Q: What does ML-r²SCAN+rVV10 give for Gd₉In₄Se₂O₂₃ (space group Pbcn)?
A: The mean electron effective mass is 3.5 electron masses.

Q: What does ML-r2SCAN give for a dilute Cu solute in Mn (space group P4132)?
A: The heat of solution from its element is 0.01 eV.

Q: What does ML-r2SCAN give for AgCuAl₂Te₂Se₂ (space group P1̄) (temperature: 300 K)?
A: The isotopically pure lattice thermal conductivity is 1.32 W/(m K).

Task: estimate the ML-r2SCAN result for non-crystalline Al₉N (2.375 g/cm3) (remark: a learned potential made the glass).
Answer: static dielectric constant 16.0